ML-r²SCAN predicts that Sb2OI8 in P1 has an electronic permittivity by r2SCAN of 5.90.
ML-r²SCAN gives LaMg2AsO6 in R3 an electronic permittivity by r2SCAN of 3.77.
ML-r²SCAN gives NaSnSbTe3 in C2/m an electronic permittivity by r2SCAN of 21.7.
ML-r2SCAN+U and HSE06 predicts that NaNiF3 in Pnma has an electronic permittivity of 2.20.
ML-HSE predicts that Mg3BeS4 in Pmn21 has an electronic permittivity of 4.00.
ML-HSE gives AlNH3PO4 in P2_1 an electronic permittivity of 2.30.
ML-r²SCAN predicts that Y3In5Bi2S10 in P2/c has an electronic permittivity of 10.3.
ML-r2SCAN and r2SCAN+rVV10 gives ordered CaTe0.5S0.5 in R-3m an electronic permittivity of 5.35.
ML-HSE gives Be25MgTe26 in P-1 an electronic permittivity of 6.69.
ML-r²SCAN gives In2BP3 in I-4m2 an electronic permittivity of 10.4.
ML-r2SCAN and r2SCAN+rVV10 gives AgGaGe2P4 in I-42m an electronic permittivity of 13.7.
ML-r²SCAN predicts that Ba2Sn3Pb3S4O4 in P-1 has an electronic permittivity by r2SCAN of 7.23.
ML-HSE06, on the structure from r2SCAN+U predicts that Sr2CoO4 in P4122 has an electronic permittivity of 5.00.
ML-r²SCAN predicts that Sr3Bi2Se6 in Cc has an electronic permittivity of 8.5.
ML-r²SCAN gives LiCs2P3O9 in P6_3/m an electronic permittivity by r2SCAN of 2.40.
ML-HSE gives CuGa3O5 in C2/m an electronic permittivity of 3.90.